| formula | space group | case | theory | remark | result |
|---|---|---|---|---|---|
| In$_{0.375}$Al$_{0.5}$Ga$_{0.125}$As$_{0.1875}$P$_{0.8125}$/GaAs heterojunction, (001) orientation, at the in-plane lattice constant of InP | - | - | ML-HSE06 + spin-orbit coupling | this method failed a lab check | valence band offset ΔE$_{v}$ (positive if lower in the second layer) -0.6 eV |
| tetragonal InGaAg$_{2}$Se$_{4}$ | No. 82 | vacant In site (VIn) | ML-r2SCAN+rVV10 with HSE06 band edges | further charges may be stable | acceptor ionization energy (-/0) 0.4 eV |
| triclinic Ti$_{2}$BaRaSi$_{3}$O$_{12}$ | No. 2 | - | ML-r2SCAN, quasi-harmonic to first order | - | α$_{V}$/3 at 300 K (r2SCAN) 8 ×10⁻⁶ K⁻¹ |
| Heusler SnZrRu$_{2}$ | - | Ru/Sn site exchange, charge: 0 | ML-r2SCAN | - | defect formation energy E$_{form}$ of a closely spaced antisite pair 3.9 eV |
| hexagonal HgSnAs$_{2}$ | No. 194 | - | ML-TASK | - | estimated E$_{g}$ 0.0 eV |
| monoclinic Mo$_{3}$In$_{3}$HoI$_{3}$O$_{21}$ | No. 14 | - | ML-r2SCANh | - | optical dielectric constant 4.3 |
| Li5Y4S9 | I4/mmm | (101) surface | ML-r2SCAN+rVV10 | - | surface energy 0.7 J m⁻² |
| monoclinic N$_{7}$H$_{5}$FO$_{2}$ | No. 14 | - | ML-r2SCAN+rVV10 | - | effective hole mass 13 m₀ |